Values estimated by a neural network (not first-principles results).

Zn3Ir5 in Cmmm
functional: ML-r²SCAN
Poisson ratio: 0.326